compound & space group & system & functional & remark & result \\
\hline
Fm-3m SrS(100) on I-42m Cu2ZnSiTe4(001) & - & - & ML-r2SCAN+rVV10 with HSE06 band edges & - & valence band step from Cu$_2$ZnSiTe$_4$ to SrS -1.59 eV \\
Be(NH$_3$)$_2$Br$_2$ & No. 2 & - & ML-r2SCAN+U+rVV10 & without LO-TO splitting & highest optical phonon frequency at Γ 3624 cm⁻¹ \\
MgHf4S8 & F-43m & - & ML-r2SCAN+rVV10 & - & bulk modulus 66 GPa \\
La2Cu3Ga4Al & P2/m & - & ML-r2SCAN meta-GGA & - & predicted VBM–CBM gap 0.00 eV \\
Nd$_2$Cu$_3$Mo$_7$O$_{26}$ & No. 26 & - & ML-r2SCANh & - & enthalpy of formation -2.12 eV per atom \\
I4/m XeIF7(001) on C2/m Al2O3(100) & - & - & ML-r2SCAN+rVV10 & this method failed a lab check & ideal work of separation 0.16 J/m^2 \\
Ti$_6$V$_3$Fe$_5$Ag$_{10}$ & No. 186 & - & ML-r2SCAN meta-GGA & - & intraband plasma frequency 2.18 eV \\
F$\bar{4}$3m AlAs(110) covered by Cmcm Pd$_3$Te$_2$(010) & - & - & ML-r2SCAN+rVV10 with HSE06 band edges & this method failed a lab check & n-type barrier height 1.04 eV \\
R-3m RbHoO2(10-11) on R-3c TeO3(11-20) & - & - & ML-r2SCAN+rVV10 with HSE06 band edges & 4f levels left out & valence band step from TeO$_3$ to RbHoO$_2$ 1.89 eV \\
GaHg$_3$Bi$_2$Te$_6$Pd$_9$ & No. 129 & - & ML-HSE06 hybrid DFT & - & predicted VBM–CBM gap 0.00 eV \\
SrS3 & Aea2 & Cl on S's site, in the growth that favours it most & ML-r2SCAN+rVV10 with HSE06 band edges & further charges may be stable & formation energy (E$_F$ = E$_g$/2) 0.02 eV \\
C$_{20}$H$_{12}$N$_2$O$_4$Pb & No. 2 & - & ML-r2SCAN+rVV10 & - & bulk modulus 15.9 GPa \\
Co$_2$FeCl$_6$ & No. 72 & - & ML-r2SCAN+rVV10 & - & enthalpy of formation -1.02 eV per atom \\
junction between β-Ga$_{1.75}$Al$_{0.25}$O$_3$ and β-Al$_{0.75}$In$_{0.5}$Ga$_{0.75}$O$_3$, strained to β-AlGaO$_3$ (001) & - & - & an ML model of a dielectric-dependent hybrid+SOC & this method failed a lab check & conduction band step from β-Al$_{0.25}$Ga$_{1.75}$O$_3$ to β-Al$_{0.75}$In$_{0.5}$Ga$_{0.75}$O$_3$ -0.26 eV \\
Si$_2$O$_3$(OH)$_2$ & No. 5 & - & ML-r2SCAN+rVV10 & - & electron band mass 0.52 m₀ \\
CsAg$_2$I$_3$ & No. 63 & - & ML-r2SCAN+rVV10 & - & electron band mass 0.30 m₀ \\
Ag$_{10}$Sn$_3$Ge$_2$Pt$_{15}$Se$_{30}$ & No. 59 & - & ML-r2SCAN+rVV10 & - & shear elastic modulus 26.0 GPa \\
Ti$_3$NiBi$_2$O$_{12}$ & No. 1 & - & ML-r2SCAN+rVV10 & - & m$_h$* 5.6 m₀ \\
PdHf$_8$Si$_4$Te$_8$ & No. 166 & - & ML-r2SCAN, quasi-harmonic to first order & - & mean linear thermal expansion coefficient at 300 K from r2SCAN 11.1 ppm/°C \\
glassy Ga$_9$Si$_7$Te$_{18}$Se$_{66}$ & - & - & an ML model of a learned potential & - & density 4.38 g/cc \\
SrMgPdSi$_2$ & No. 119 & neutral Si vacancy, in the silicon-rich limit & ML-r2SCAN meta-GGA & - & formation energy E$_f$ 1.76 eV \\
Mn$_6$Cu$_4$Pd$_3$Pt$_3$ & No. 129 & - & ML-r2SCAN meta-GGA & - & enthalpy of formation -0.41 eV per atom \\
LiCaMg$_4$Cr$_4$Si$_5$O$_{20}$(AsO$_4$) & No. 120 & - & ML-r2SCAN+U & - & bulk modulus 154 GPa \\
CaSc$_2$Si$_2$ & No. 136 & Sc$_\text{i}$ migration, path: the easiest & ML-r2SCAN on a learned potential's paths & - & E$_m$ 0.65 eV \\
Cu[B(OH)$_4$]Cl & No. 85 & - & ML-r2SCAN meta-GGA & - & electron band mass 23.4 m₀ \\
glassy 43MgO-29TiO$_2$-28ZrO$_2$ (mol%) & - & - & ML-r2SCAN+rVV10 & a learned potential made the glass & modulus of elasticity 128 GPa \\
BePd$_3$Sn$_4$ & No. 164 & (10$\bar{1}$1) facet & ML-r2SCAN meta-GGA & - & energy of adsorption of NH$_3$ (r²SCAN meta-GGA) -1.04 eV \\
Pmn2$_1$ Cu$_2$MgSiS$_4$(010) deposited on P3$_1$21 Te(10$\bar{1}$0) & - & - & ML-r2SCAN+rVV10 with HSE06 band edges & - & valence band step from Te to Cu$_2$MgSiS$_4$ -0.97 eV \\
Pt3CuIn2 & P6/mmm & (20-21) surface & ML-r2SCAN meta-GGA & - & E$_{surf}$ 1.30 J/m^2 \\
BaSr10Ca6 & P-31m & - & ML-r2SCAN meta-GGA & - & intraband plasma frequency 1.71 eV \\
P4$_2$/ncm AuI(001) deposited on P6$_3$/mmc MoSe$_2$(0001), lattice match 2 & - & - & ML-r2SCAN+rVV10 with HSE06 band edges & - & valence band step from MoSe$_2$ to AuI 0.05 eV \\
Sn(100) on Al-terminated V$_2$AlC(0001) & - & - & ML-r2SCAN+rVV10 & this method failed a lab check & ideal work of separation 1.57 J/m^2 \\